Learned estimates of DFT results for materials that may not exist

Calculations on glassy Sn–Ca–Ga–O (20.9 at.% Sn, 11 at.% Ca, 6.1 at.% Ga and 62 at.% O) with ML-r2SCAN+rVV10 (remark: a learned potential made the glass) yield an energy of formation ΔEf of -2.1 eV/atom. With ML-r2SCAN+rVV10, we obtain for glassy Ta–Al–Zr–O (19.9 at.% Ta, 9.8 at.% Al, 1.9 at.% Zr and 68.4 at.% O) (remark: a learned potential made the glass) an energy of formation ΔEf of -3.1 eV/atom. With ML-r2SCAN+rVV10, we obtain for glassy Zr–Y–Ta–O–N (34.7 at.% Zr, 3.7 at.% Y, 2.9 at.% Ta, 11.7 at.% O and 47 at.% N) (remark: a learned potential made the glass) an energy of formation ΔEf of -2.1 eV/atom. Calculations on amorphous W89N7Hf4 with ML-DFT-r2SCAN (remark: a learned potential made the glass) yield an energy of formation ΔEf of 0.3 eV/atom. Calculations on glassy GeTeS (atomic ratio Ge:Te:S = 43:33:24) with ML-r2SCAN+rVV10 (remark: a learned potential made the glass) yield an energy of formation ΔEf of -0.1 eV/atom. Calculations on amorphous Nb62Ta35Al3 oxide with ML-r2SCAN+rVV10 (remark: a learned potential made the glass) yield an energy of formation ΔEf of -2.9 eV/atom. With ML-r2SCAN+rVV10, we obtain for amorphous Ag67Zr29Li4 oxide (remark: a learned potential made the glass) an energy of formation ΔEf of -1.8 eV/atom. Calculations on glassy GaSbTe (atomic ratio Ga:Sb:Te = 7:4:89) with ML-r2SCAN+rVV10 (remark: a learned potential made the glass) yield an energy of formation ΔEf of 0.0 eV/atom. With ML-DFT-r2SCAN, we obtain for melt-quenched amorphous MoYP (atomic ratio Mo:Y:P = 78:16:6) (remark: a learned potential made the glass) an energy of formation ΔEf of 0.2 eV/atom. Calculations on glassy Al–La–O–N (28.8 at.% Al, 15.5 at.% La, 34.6 at.% O and 21.2 at.% N) with ML-r2SCAN+rVV10 (remark: a learned potential made the glass) yield an energy of formation ΔEf of -2.6 eV/atom. Calculations on glassy Al–B–Zr–O–N (27.5 at.% Al, 11.2 at.% B, 4.3 at.% Zr, 38.3 at.% O and 18.8 at.% N) with ML-r2SCAN+rVV10 (remark: a learned potential made the glass) yield an energy of formation ΔEf of -2.4 eV/atom. With ML-r2SCAN+rVV10, we obtain for amorphous Sn8In70Se22 (remark: a learned potential made the glass) an energy of formation ΔEf of -0.2 eV/atom.